Properties predicted by machine learning for possibly hypothetical materials.

Calculations on Pd(001) on a LaPO4(001) (monazite structure) substrate with ML-r2SCAN+rVV10 with HSE06 band edges yield an electron barrier of 3.9 eV.

With ML-r2SCAN+rVV10 with HSE06 band edges, we obtain for Ni(111) on a SrF2(111) (fluorite structure) substrate an electron barrier of 3.5 eV.

With ML-r2SCAN+rVV10 with HSE06 band edges, we obtain for Sn(100) on La2SiO5(100) (X1 oxyorthosilicate structure) an electron barrier of 2.6 eV.

With ML-r2SCAN+rVV10 with HSE06 band edges, we obtain for Zn(0001) on a Li2SiO3(100) (lithium metasilicate structure) substrate an electron barrier of 3.3 eV.

Calculations on Rh(111) on a PbO(001) (litharge structure) substrate with ML-r2SCAN+rVV10 with HSE06 band edges yield an electron barrier of 0.8 eV.

Calculations on W(110) on a ZrO2(−111) (baddeleyite structure) substrate with ML-r2SCAN+rVV10 with HSE06 band edges yield an electron barrier of 1.5 eV.

Calculations on Cu(111) on an YOF(0001) (rhombohedral oxyfluoride structure) substrate with ML-r2SCAN+rVV10 with HSE06 band edges yield an electron barrier of 3.3 eV.

Calculations on Ni(111) on CaTiO3(100) (orthorhombic perovskite structure) with ML-r2SCAN+rVV10 with HSE06 band edges yield an electron barrier of 0.2 eV.

Calculations on K(110) on a BaO-terminated BaZrO3(001) (cubic perovskite structure) substrate with ML-r2SCAN+rVV10 with HSE06 band edges yield an electron barrier of 0.8 eV.

Calculations on Cu3Au(111) on a Si2N2O(110) (sinoite structure) substrate with ML-r2SCAN+rVV10 with HSE06 band edges yield an electron barrier of 4.3 eV.

With ML-r2SCAN+rVV10 with HSE06 band edges, we obtain for Mg(0001) on CaF2(110) (fluorite structure) an electron barrier of 2.7 eV.

With ML-r2SCAN+rVV10 with HSE06 band edges, we obtain for TiAl(101) on a SiC(11−20) (4H structure) substrate an electron barrier of 1.3 eV.

With ML-r2SCAN+rVV10 with HSE06 band edges, we obtain for Au(111) on a KBr(110) (rock salt structure) substrate an electron barrier of 3.1 eV.

With ML-r2SCAN+rVV10 with HSE06 band edges, we obtain for W(110) on a PbO(001) (litharge structure) substrate an electron barrier of 0.6 eV.

Calculations on Pt(001) on a BaO-terminated BaZrO3(001) (cubic perovskite structure) substrate with ML-r2SCAN+rVV10 with HSE06 band edges yield an electron barrier of 2.1 eV.

With ML-r2SCAN+rVV10 with HSE06 band edges, we obtain for CuAu(101) on a PbF2(111) (fluorite structure) substrate an electron barrier of 2.5 eV.

With ML-r2SCAN+rVV10 with HSE06 band edges, we obtain for Cd(0001) on AlF3(10−10) (rhombohedral trifluoride structure) an electron barrier of 1.6 eV.

Calculations on Pt(111) on a Sc2O3(110) (bixbyite structure) substrate with ML-r2SCAN+rVV10 with HSE06 band edges yield an electron barrier of 3.1 eV.

With ML-r2SCAN+rVV10 with HSE06 band edges, we obtain for V(110) on a LaPO4(001) (monazite structure) substrate an electron barrier of 2.6 eV.

Calculations on Cr(110) on a TiO2-terminated BaTiO3(001) (cubic perovskite structure) substrate with ML-r2SCAN+rVV10 with HSE06 band edges yield an electron barrier of -0.2 eV.

With ML-r2SCAN+rVV10 with HSE06 band edges, we obtain for Ir(001) on B2O3(01−11) (trigonal boria structure) an electron barrier of 4.1 eV.

Calculations on Pd(111) on LaPO4(010) (monazite structure) with ML-r2SCAN+rVV10 with HSE06 band edges yield an electron barrier of 4.3 eV.

Calculations on Nb(110) on a LiTaO3(11−20) (lithium niobate structure) substrate with ML-r2SCAN+rVV10 with HSE06 band edges yield an electron barrier of 1.0 eV.

With ML-r2SCAN+rVV10 with HSE06 band edges, we obtain for CuZn(110) on a ZrO2(101) (tetragonal zirconia structure) substrate an electron barrier of 1.6 eV.